- amorphous Sb62Te38: ML-r²SCAN+rVV10 (remark: a learned potential made the glass) average CN 2.8
- orthorhombic F2 O1 Sn1 (Immm, no. 71): ML-r²SCAN+U+rVV10 elastic stiffness constant C<sub>12</sub> 34 GPa
- cubic C<sub>14</sub>H<sub>8</sub>Br<sub>2</sub>O<sub>4</sub> (Fm-3m, no. 225): ML-r²SCAN+rVV10 effective hole mass for density of states calculations 6.0 m_0
- tetragonal Al4 Ir5 Mg1 (P4/mmm, no. 123): ML-r²SCAN density of states at the Fermi level 0.130 per eV per atom